Estimated by a model fitted to DFT

film of Sb(0001) on LaB6(111)
functional: estimated r²SCAN+rVV10
remark: this method has passed no lab check, and failed one on pairs that react
ideal work of separation: 0.5 J/m^2

P4/mbm Ta3B2(110) on I4/mcm Ba3TiS5(001)
functional: estimated r²SCAN+rVV10
remark: this method failed a lab check: work of separation
ideal work of separation: 1.5 J/m^2

rhombohedral Ba3V2O8(0001) with a cubic SrZrO3(100) overlayer
functional: estimated r²SCAN+rVV10
ideal work of separation: 0.7 J/m^2

P63/mmc Ta4AlC3(0001) on R-3m AgScO2(11-20)
functional: estimated r²SCAN+rVV10
remark: this method failed a lab check: work of separation
ideal work of separation: 2.6 J/m^2

Fm-3m TbN(100) on I4/mmm Sr4P2O(001)
functional: estimated r²SCAN+rVV10
ideal work of separation: 0.8 J/m^2

cubic Ir(100) with a cubic Fe(110) overlayer
functional: estimated r²SCAN+rVV10
ideal work of separation: 5.7 J/m^2

cubic BaSnO3(100) with a trigonal BaZnO2(01-12) overlayer
functional: estimated r²SCAN+rVV10
ideal work of separation: 1.9 J/m^2

I41md TaAs(101) on Im-3m Na(110)
functional: estimated r²SCAN+rVV10
ideal work of separation: 1.6 J/m^2

Fm-3m Rh(110) on Fd-3m LaRh2(100)
functional: estimated r²SCAN+rVV10
ideal work of separation: 4 J/m^2

cubic AlSb(100) with a cubic Ca4Al6O13(100) overlayer
functional: estimated r²SCAN+rVV10
ideal work of separation: 1.1 J/m^2

cubic Ar(100) with a cubic Al(110) overlayer
functional: estimated r²SCAN+rVV10
remark: this method failed a lab check: work of separation
ideal work of separation: 0.2 J/m^2

P-3m1 Sb2Te(0001) on I4/mmm Y2BiO2(103)
functional: estimated r²SCAN+rVV10
ideal work of separation: 0.6 J/m^2

film of Fe(110) on LaOCl(001)
functional: estimated r²SCAN+rVV10
remark: this method failed a lab check: a work of adhesion's change between two substrates
ideal work of separation: 0.7 J/m^2

tetragonal Ir3Si(001) with an orthorhombic ZrSi2(010) overlayer
functional: estimated r²SCAN+rVV10
ideal work of separation: 6.1 J/m^2

tetragonal BaMoO4(001) with a cubic YP(100) overlayer
functional: estimated r²SCAN+rVV10
remark: this method failed a lab check: work of separation
ideal work of separation: 1.1 J/m^2

cubic Cu3TaTe4(110) with a cubic HfO2(110) overlayer
functional: estimated r²SCAN+rVV10
ideal work of separation: 0.8 J/m^2

trigonal CaCd2P2(10-11) with a cubic LaS(100) overlayer
functional: estimated r²SCAN+rVV10
remark: this method failed a lab check: work of separation
ideal work of separation: 1.1 J/m^2

cubic PdSb2(100) with a cubic ZrIr3(111) overlayer
functional: estimated r²SCAN+rVV10
ideal work of separation: 2.6 J/m^2

Immm V3B4(001) on Fddd TiSi2(111)
functional: estimated r²SCAN+rVV10
ideal work of separation: 4.1 J/m^2

rhombohedral TiNb3O6(10-11) with a cubic NaI(110) overlayer
functional: estimated r²SCAN+rVV10
ideal work of separation: 0.5 J/m^2

cubic GeTe(100) with a cubic PtAs2(100) overlayer
functional: estimated r²SCAN+rVV10
ideal work of separation: 1.4 J/m^2

Pt(001) on Mg-ended MgB2(0001) (aluminium diboride structure)
functional: estimated r²SCAN+rVV10
remark: this method has passed no lab check, and failed one on pairs that react
ideal work of separation: 4.8 J/m^2

tetragonal In(001) with a cubic Ni(111) overlayer
functional: estimated r²SCAN+rVV10
ideal work of separation: 2.5 J/m^2

orthorhombic Ti3B4(001) with a hexagonal Zn(10-10) overlayer
functional: estimated r²SCAN+rVV10
ideal work of separation: 2.8 J/m^2